Surrogate-model predictions

{"compound": "alpha-Al2O3", "space_group": "R-3c", "system": "Fe on Al's site next to Li on Al's site", "method": "ML-predicted HSE06", "remark": "shallow levels aren't counted", "(0/1−) thermodynamic transition level above the valence band edge [eV]": 1.5}
{"compound": "monoclinic hafnium zirconate", "space_group": "Pc, #7", "system": "scandium-yttrium pair (Sc_{Hf}–Y_{Zr}), long-range-ordered alloy", "method": "surrogate HSE06", "pair binding energy (neutral pair from neutral constituents, isolated defects minus complex) [eV]": 0.87}
{"compound": "m-hafnium(IV) oxide", "system": "lanthanum-nickel pair (La_{Hf}–Ni_{i})", "method": "surrogate HSE06", "pair binding energy ((La_{Hf}-Ni_{i})²⁻ from La_{Hf}¹⁻ + Ni_{i}¹⁻, isolated defects minus complex) [eV]": 0.21}
{"compound": "4H-carborundum", "system": "cobalt-oxygen pair (Co_{C}–O_{C})", "method": "ML-predicted HSE06", "pair binding energy ((Co_{C}-O_{C})²⁺ from Co_{C}⁰ + O_{C}²⁺, isolated defects minus complex) [eV]": 0.57}
{"compound": "gallium monoarsenide", "system": "gallium-vacancy-assisted migration of gallium-site manganese, -1 charge state", "method": "surrogate r²SCAN", "migration barrier [eV]": 2.07}
{"compound": "2H-moly disulfide", "space_group": "P6_3/mmc, #194", "system": "hafnium-rhenium pair (Hf_{Mo}–Re_{Mo})", "method": "ML-estimated HSE06", "remark": "shallow levels aren't counted", "(0/1−) thermodynamic transition level above the valence band edge [eV]": 0.2}
{"compound": "cubic yttrium sesquioxide", "space_group": "Ia-3, #206", "system": "Ti_{i} diffusion, bixbyite, neutral", "method": "ML-predicted HSE06", "migration barrier [eV]": 1.39}
{"compound": "elemental silicon", "system": "chromium-nitrogen pair (Cr_{i}–N_{i})", "method": "ML-estimated HSE06", "pair binding energy ((Cr_{i}-N_{i})⁰ from Cr_{i}¹⁺ + N_{i}¹⁻, isolated defects minus complex) [eV]": 1.89}
{"compound": "orthorhombic yttrium(III) fluoride", "space_group": "Pnma, #62", "system": "Co_{i} diffusion, orthorhombic, +2 charge state", "method": "ML-predicted HSE06", "migration barrier [eV]": 1.75}
{"compound": "wurtzite AlN", "space_group": "P63mc", "system": "La on Al's site next to P on N's site", "method": "ML-predicted HSE06", "remark": "shallow levels aren't counted", "(1+/0) thermodynamic transition level above the valence band edge [eV]": 1.45}
{"compound": "wurtzite GaN", "space_group": "P63mc", "system": "W on Ga's site next to Zr on Ga's site", "method": "estimated HSE06", "remark": "shallow levels aren't counted", "(1+/0) thermodynamic transition level below the conduction band edge [eV]": 0.13}
{"compound": "monoclinic ZrO2", "space_group": "P21/c", "system": "As on Zr's site next to Sr on Zr's site", "method": "estimated HSE06", "remark": "shallow levels aren't counted", "(3−/5−) thermodynamic transition level above the valence band edge [eV]": 4.99}
{"compound": "rhombohedral lithium metatantalate", "space_group": "R3c, #161", "system": "Sn_{i} diffusion, rhombohedral, +2 charge state", "method": "estimated HSE06", "migration barrier [eV]": 1.58}
{"compound": "zinc-blende ZnS", "space_group": "F-43m, #216", "system": "nitrogen-silicon pair (N_{S}–Si_{Zn})", "method": "ML-estimated HSE06", "pair binding energy ((N_{S}-Si_{Zn})¹⁺ from N_{S}¹⁻ + Si_{Zn}²⁺, isolated defects minus complex) [eV]": 1.68}
{"compound": "hexagonal lanthanum sesquioxide", "system": "lithium-titanium pair (Li_{La}–Ti_{La})", "method": "ML-predicted HSE06", "pair binding energy (neutral pair from neutral constituents, isolated defects minus complex) [eV]": 2.88}
{"compound": "quartz (silicon(IV) oxide)", "space_group": "P3_221, #154", "system": "sodium-scandium pair (Na_{Si}–Sc_{Si})", "method": "estimated HSE06", "pair binding energy (neutral pair from neutral constituents, isolated defects minus complex) [eV]": 2.41}
{"compound": "beta-gallium sesquioxide", "system": "potassium-lithium pair (K_{i}–Li_{i})", "method": "ML-estimated HSE06", "pair binding energy ((K_{i}-Li_{i})²⁺ from K_{i}¹⁺ + Li_{i}¹⁺, isolated defects minus complex) [eV]": -0.19}
{"compound": "GeO2", "space_group": "P3121", "system": "C migration by the vacancy mechanism, α-quartz, on O's site, paired with a vacancy of O, charge +2", "method": "estimated r²SCAN", "migration barrier [eV]": 2.82}
{"compound": "bixbyite diindium trioxide", "system": "carbon-lithium pair (C_{In}–Li_{In})", "method": "surrogate HSE06", "pair binding energy ((C_{In}-Li_{In})¹⁺ from C_{In}¹⁺ + Li_{In}⁰, isolated defects minus complex) [eV]": 1.42}
{"compound": "C-type scandium sesquioxide", "system": "boron-indium pair (B_{Sc}–In_{Sc})", "method": "ML-predicted HSE06", "pair binding energy (E_F = E_v + E_g/2, isolated defects minus complex) [eV]": 0.22}
{"compound": "zinc-blende SiGe", "system": "cobalt-germanium pair (Co_{Ge}–Ge_{i}), long-range-ordered alloy", "method": "ML-estimated HSE06", "remark": "shallow levels aren't counted", "(0/1−) thermodynamic transition level above the valence band edge [eV]": 0.79}
{"compound": "cadmium(II) telluride", "system": "silicon-yttrium pair (Si_{Cd}–Y_{Cd})", "method": "ML-estimated HSE06", "pair binding energy ((Si_{Cd}-Y_{Cd})³⁺ from Si_{Cd}²⁺ + Y_{Cd}¹⁺, isolated defects minus complex) [eV]": -0.43}
{"compound": "zinc-blende boron nitride", "system": "antimony-vacancy pair (Sb_{B}–Vac_{N})", "method": "ML-estimated HSE06", "remark": "shallow levels aren't counted", "(3+/2+) thermodynamic transition level above the valence band edge [eV]": 1.67}
{"compound": "cubic carbon", "space_group": "Fd-3m, #227", "system": "phosphorus-sodium pair (P_{C}–Na_{i})", "method": "ML-HSE06", "remark": "shallow levels aren't counted", "(0/1−) thermodynamic transition level below the conduction band edge [eV]": 0.35}